Estimated by a model fitted to DFT

With surrogate r2SCAN+rVV10, we obtain for the tantalum nitride (112̄0) (ε-TaN structure)–osmium(0001) interface (remark: this method has passed no lab check, and failed one on pairs that react) an ideal work of separation of 2.83 J m⁻².
With surrogate r2SCAN+rVV10, we obtain for tetragonal Nb₅Ge₃(110) on top of cubic yttrium dihydride (111) an ideal work of separation of 2.09 J m⁻².